Values estimated by a neural network.

ML-r2SCAN+rVV10 with HSE06 band edges predicts that a film of Al (111) on CuInTe₂ (110) (remark: this method failed a lab check) has a barrier height ΦBn of 0.30 eV.

ML-r2SCAN+rVV10 with HSE06 band edges predicts that Im-3m Fe(110) on Fddd Sc2S3(001) (remark: this method failed a lab check) has a barrier height ΦBn of 0.18 eV.

ML-r2SCAN gives the (001) surface of P₁₃Au₃ (Pmma, orthorhombic) an ionization energy of 5.11 eV.

ML-HSE06 gives the (213̄4) surface of aluminum yttrium oxide Al₃YO₆ (R3̄, rhombohedral) (from the bulk band edges) an ionization energy of 7.05 eV.

ML-PBE0 predicts that the calcium scandium niobium oxide CaScNbO₅ (Cc, monoclinic) has a predicted energy gap of 5.73 eV.

ML-r2SCAN+U gives YCoTeO₆ (P3̄1c, trigonal) a hole mass of 6.7 m_0.

ML-r2SCAN+rVV10 gives I41md NbAs(001) on C2/m In2Ge2O7(110) (remark: this method failed a lab check) an interfacial work of separation of 3.18 J/m^2.

ML-HSE06 gives KBa2Mg2Mn3As5 (P4/nmm) a predicted energy gap of 1.24 eV.